Values estimated by a neural network for materials that may not exist:

With ML-r²SCAN+rVV10 with HSE06 band edges, we obtain for a TlBiTe2(10-14) (R-3m)/InSe(0001) (P63/mmc) heterostructure a barrier height for holes going from TlBiTe2 to InSe of 1.0 eV.
Calculations on hexagonal PtAuZn in P-6, #174 with ML-r²SCAN yield an E_f of -0.3 eV atom⁻¹.
With ML-HSE, we obtain for monoclinic CrFeSn2F8 in Cc, #9 an electronic dielectric constant of 2.9.
Calculations on amorphous Hf42Si36Al22 oxide with ML-r²SCAN+rVV10 (remark: a learned potential made the glass) yield an elastic modulus of 108 GPa.
With ML-r²SCAN+rVV10, we obtain for monoclinic C3H8NO5P(10-2) surface in P21/c, #14 an E_vac − E_VBM of 6.7 eV.
With ML-r²SCAN+rVV10 with HSE06 band edges, we obtain for Ru(0001)/single-layer InSe (remark: this method failed a lab check) an n-type Schottky barrier height of 0.5 eV.
With ML-r²SCAN on a learned potential's paths, we obtain for Pt vacancy diffusion in orthorhombic FePtGe2 in Pmc21, #26 (path: the easiest) an activation barrier for hopping of 1.8 eV.
With ML-r²SCAN+rVV10, we obtain for Sr5SnSe6 in C2/m a hole eff. mass of 2.7 m_e.
With ML-GGA-PBEsol, we obtain for rhombohedral Sc6Mn6Cu13Ge11(10-11) surface in R-3m, #166 a surface energy γ of 1.5 J m⁻².
With an ML model of a learned potential, we obtain for (Al2O3)0.358(Ta2O5)0.308(SiO2)0.333 glass a density of 4.5 g cm⁻³.
Calculations on Pt2Ge on ZnO(0001) with ML-r²SCAN yield a γ_int of 1.0 J m⁻².
Calculations on hexagonal Ca3Hf2NbFe3Si6 in P63/mmc, #194 with ML-r²SCAN yield a bulk modulus B of 97 GPa.